Note: every value here is a machine-learned estimate of the named method's result; none was calculated or measured. Some random noise has been added.

Going by surrogate r2SCAN+rVV10, the work of adhesion (energy per area to part the interface into relaxed surfaces, leaving the impurity where the energy is lower) for the Ir(111)/B-type pentoxide-type Ta2O5(111) junction incorporating 2.0e14 atoms/cm² of N (remark: this method failed a lab check: a work of adhesion's change between two substrates) should be about 1.2 J/m2.
Surrogate r2SCAN+rVV10 puts the relaxed film-substrate work of separation for NiAl(110) on YB2(10-11) (aluminium diboride structure) with 6.3 atoms/nm² of Al trapped beneath the film (remark: this method has passed no lab check, and failed one on pairs that react) at about 2.4 J/m².
At the surrogate r2SCAN level, the interfacial work of separation for Na(110) bonded to litharge-type SnO(001) with B at 1.44 monolayer coverage in between (remark: not checked against measurements) is about 0.1 J/m².
The surrogate r2SCAN prediction for the impurity-modified work of separation of a film of W(110) on Sr-ended SrVO3(001) (cubic perovskite structure) with B at a dose of 1.3e15 cm^-2 at the interface (remark: not checked against measurements) is 1.2 J/m2.
As for Bi(0001) in contact with Fe2P-type Pd2Si(0001) across an interface containing 4.2 atoms/nm² of O (remark: not checked against measurements), the relaxed work of adhesion with surrogate r2SCAN comes out at about 0.7 J/m².
The surrogate r2SCAN value of the separation energy per unit area (after relaxation, impurity kept on the side that minimizes the energy) for Co(0001) deposited over F at a dose of 1.4e15 cm^-2 on HfO2(111) (baddeleyite structure) (remark: not checked against measurements) is about 0.61 J/m2.
We report the surrogate r2SCAN+rVV10 film-substrate work of separation (including relaxation, with the impurity remaining on the surface where it is more stable) for the RuAl(110)/SrHfO3(001) (orthorhombic perovskite structure) junction incorporating 9.6 atoms/nm² of S (remark: this method failed a lab check: a work of adhesion's change between two substrates) as 0.7 J/m².
In this work, the work of separation (relaxed separated slabs minus the joined interface, per unit area, with the impurity on its preferred side) for Sn(100) deposited over 1.0e15 F atoms per square centimetre on rock salt-type ZrN(110) (remark: not checked against measurements) at the surrogate r2SCAN level is 0.1 J/m2.
This section concerns the Rh(111)-on-rutile-type TiO2(101) interface carrying N at a dose of 8.0e14 cm^-2 (remark: this method failed a lab check: a work of adhesion's change between two substrates), whose relaxed work of separation (cost per unit area of detaching the film, with the impurity on the more favourable face) in surrogate r2SCAN+rVV10 is 0.54 J/m².
The surrogate r2SCAN+rVV10 data give the interfacial work of separation for an overlayer of NiAl(110) on SrO-ended SrTiO3(001) (cubic perovskite structure) with 11.0 atoms of H per square nanometre at the buried interface (remark: this method failed a lab check: a work of adhesion's change between two substrates) as about 0.8 J/m2.
